Calculated results with some random noise added

Formula & Symmetry & Case & Functional & Remark & Result \\
\hline
baddeleyite-type HfO₂ & - & complex of a sulfur-on-oxygen substitution and a strontium-on-hafnium substitution & approximate HSE06 & - & binding energy Eb (S(O)²⁺ + Sr(Hf)²⁻ → (S(O)-Sr(Hf))⁰, isolated defects minus complex) 1.67 eV \\
hexagonal BN & - & complex of interstitial hydrogen and interstitial hydrogen & approximate HSE06 & H_i–H_i(+2) is lower with its parts further apart & binding energy Eb (Hᵢ⁺ + Hᵢ⁺ → (Hᵢ-Hᵢ)²⁺, isolated defects minus complex) -1.13 eV \\
alpha-Al2O3 & R-3c & Mg on Al's site next to interstitial Cu & approximate HSE06 & Mg_Al–Cu_i can rearrange into a lower defect & binding energy Eb (Mg(Al)⁻ + Cuᵢ⁺ → (Mg(Al)-Cuᵢ)⁰, isolated defects minus complex) 0.76 eV \\
CaF₂ & Fm-3m & complex of an oxygen-on-fluorine substitution and a native fluorine interstitial & approximate HSE06 & O_F–F_i(-2) is lower with its parts further apart & binding energy Eb (O(F)⁻ + Fᵢ⁻ → (O(F)-Fᵢ)²⁻, isolated defects minus complex) -0.4 eV \\
rhombohedral LaAlO3 & R-3c & Ca on La's site next to Hf on Al's site & approximate HSE06 & - & binding energy Eb (Ca(La)⁻ + Hf(Al)⁺ → (Ca(La)-Hf(Al))⁰, isolated defects minus complex) 0.08 eV \\
wurtzite BeO & P6₃mc & complex of a fluorine-on-oxygen substitution and the oxygen vacancy & approximate HSE06 & - & binding energy Eb (F(O)⁻ + V(O)⁰ → (F(O)-V(O))⁻, isolated defects minus complex) 0.89 eV \\
baddeleyite (ZrO₂) & - & complex of a calcium-on-zirconium substitution and the oxygen vacancy & approximate HSE06 & - & binding energy Eb (Ca(Zr)²⁻ + V(O)²⁺ → (Ca(Zr)-V(O))⁰, isolated defects minus complex) 1.65 eV \\
Si-I & - & complex of germanium on a lattice site and tellurium on a lattice site & approximate HSE06 & - & binding energy Eb (Ge(Si)⁰ + Te(Si)⁰ → (Ge(Si)-Te(Si))⁰, isolated defects minus complex) -0.11 eV \\
α-quartz SiO₂ & - & complex of a carbon-on-silicon substitution and interstitial hydrogen & approximate HSE06 & - & binding energy Eb (C(Si)⁰ + Hᵢ⁺ → (C(Si)-Hᵢ)⁺, isolated defects minus complex) 1.38 eV \\
zinc-blende Si₀.₅Ge₀.₅ & F-43m & complex of the silicon vacancy and interstitial fluorine, compositionally ordered alloy & approximate HSE06 & v_Si–F_i(-2) can rearrange into a lower defect; F_i can rearrange into a lower defect & binding energy Eb (V(Si)⁻ + Fᵢ⁻ → (V(Si)-Fᵢ)²⁻, isolated defects minus complex) 1.06 eV \\
3C-SiC & - & complex of an aluminum-on-silicon substitution and a phosphorus-on-silicon substitution & approximate HSE06 & - & binding energy Eb (Al(Si)⁻ + P(Si)⁺ → (Al(Si)-P(Si))⁰, isolated defects minus complex) 0.77 eV \\
CuAu-type In₀.₅Ga₀.₅As & - & complex of a sulfur-on-arsenic substitution and a tellurium-on-arsenic substitution, compositionally ordered alloy & approximate HSE06 & - & binding energy Eb (neutral pair from neutral constituents, isolated defects minus complex) -0.26 eV \\
alpha-GaN & - & complex of a carbon-on-nitrogen substitution and a silicon-on-gallium substitution & approximate HSE06 & - & binding energy Eb (n-type limit, EF = Ec, isolated defects minus complex) 0.91 eV \\
wurtzite AlN & P6₃mc & complex of a beryllium-on-aluminum substitution and a beryllium-on-aluminum substitution & approximate HSE06 & the host may rearrange around Be_Al–Be_Al(+1) & binding energy Eb (Be(Al)⁰ + Be(Al)⁰ + h⁺ → (Be(Al)-Be(Al))⁺, isolated defects minus complex) 1.04 eV \\
hexagonal La2O3 & P-3m1 & Si on La's site next to interstitial H & approximate HSE06 & - & binding energy Eb (Si(La)⁺ + Hᵢ⁻ → (Si(La)-Hᵢ)⁰, isolated defects minus complex) 0.33 eV \\
c-In₂O₃ & - & complex of a magnesium-on-indium substitution and a silicon-on-indium substitution & approximate HSE06 & - & binding energy Eb (neutral pair from neutral constituents, isolated defects minus complex) 1.9 eV \\
zinc-blende GaAs & F-43m & Be on Ga's site next to interstitial H & approximate HSE06 & - & binding energy Eb (p-type limit, EF = Ev, isolated defects minus complex) 0.73 eV \\
beta-Ga2O3 & C2/m & Sn on Ga's site next to a vacancy of Ga & approximate HSE06 & Sn_Ga–v_Ga can rearrange into a lower defect; v_Ga can rearrange into a lower defect & binding energy Eb (neutral pair from neutral constituents, isolated defects minus complex) 4 eV \\
2H-MoS2 & P63/mmc & O on S's site next to Re on Mo's site & approximate HSE06 & the donor level of Re_Mo is probably too deep & binding energy Eb (O(S)⁰ + Re(Mo)⁰ → (O(S)-Re(Mo))⁰, isolated defects minus complex) 0.16 eV \\
zinc-blende GaP & F-43m & vacancy of Ga next to a vacancy of P & approximate HSE06 & v_Ga can rearrange into a lower defect; v_P can rearrange into a lower defect & binding energy Eb (V(Ga)²⁻ + V(P)⁻ → (V(Ga)-V(P))³⁻, isolated defects minus complex) 1.8 eV \\
zinc-blende AlAs & F-43m & complex of a beryllium-on-aluminum substitution and a tellurium-on-arsenic substitution & approximate HSE06 & - & binding energy Eb (Be(Al)⁻ + Te(As)⁺ → (Be(Al)-Te(As))⁰, isolated defects minus complex) 0.31 eV \\
MgO & Fm-3m & Al on Mg's site next to Li on Mg's site & approximate HSE06 & - & binding energy Eb (neutral pair from neutral constituents, isolated defects minus complex) 6.12 eV \\
InGaZnO4 & P2/m & Mg on Zn's site next to Sn on Ga's site, an ordered alloy & approximate HSE06 & - & binding energy Eb (EF = Ev + Eg/2, isolated defects minus complex) -0.17 eV \\
C-type Y₂O₃ & - & complex of a zirconium-on-yttrium substitution and interstitial hydrogen & approximate HSE06 & - & binding energy Eb (Zr(Y)⁺ + Hᵢ⁺ → (Zr(Y)-Hᵢ)²⁺, isolated defects minus complex) -0.22 eV \\
B4 ZnO & - & complex of a copper-on-zinc substitution and a sodium-on-zinc substitution & approximate HSE06 & a level of Na_Zn may be missing & binding energy Eb (Cu(Zn)⁺ + Na(Zn)⁻ → (Cu(Zn)-Na(Zn))⁰, isolated defects minus complex) 0.51 eV \\
diamond (C) & - & complex of oxygen on a lattice site and a native carbon interstitial & approximate HSE06 & - & binding energy Eb (neutral pair from neutral constituents, isolated defects minus complex) 9.8 eV \\
zinc-blende InP & F-43m & Si on In's site next to a vacancy of In & approximate HSE06 & Si_In–v_In can rearrange into a lower defect; v_In can rearrange into a lower defect & binding energy Eb (Si(In)⁺ + V(In)²⁻ → (Si(In)-V(In))⁻, isolated defects minus complex) 0.43 eV \\
cubic Sc2O3 & Ia-3 & N on O's site next to interstitial H & approximate HSE06 & - & binding energy Eb (N(O)²⁺ + Hᵢ⁺ → (N(O)-Hᵢ)³⁺, isolated defects minus complex) -0.52 eV \\
tetragonal SrTiO3 & I4/mcm & vacancy of O next to interstitial H & approximate HSE06 & sensitive to the host's soft mode; the perfect host can distort, which the reference lacks; the atom fills the vacancy & binding energy Eb (n-type limit, EF = Ec, isolated defects minus complex) 2.33 eV \\
HfSiO4 & I41/amd & La on Hf's site next to P on Si's site & approximate HSE06 & - & binding energy Eb (La(Hf)⁻ + P(Si)⁺ → (La(Hf)-P(Si))⁰, isolated defects minus complex) 0.38 eV \\
tetragonal rutile SnO₂ & - & complex of a niobium-on-tin substitution and the tin vacancy & approximate HSE06 & Nb_Sn–v_Sn(+1) can rearrange into a lower defect; the host may rearrange around Nb_Sn–v_Sn(+1); Nb_Sn–v_Sn can rearrange into a lower defect; v_Sn(0) can rearrange into a lower defect; the host may rearrange around v_Sn(0); v_Sn can rearrange into a lower defect & binding energy Eb (Nb(Sn)⁺ + V(Sn)⁰ → (Nb(Sn)-V(Sn))⁺, isolated defects minus complex) 1.79 eV \\
zinc-blende CdTe & - & complex of a phosphorus-on-tellurium substitution and a phosphorus-on-tellurium substitution & approximate HSE06 & - & binding energy Eb (P(Te)⁻ + P(Te)⁻ → (P(Te)-P(Te))²⁻, isolated defects minus complex) -0.18 eV \\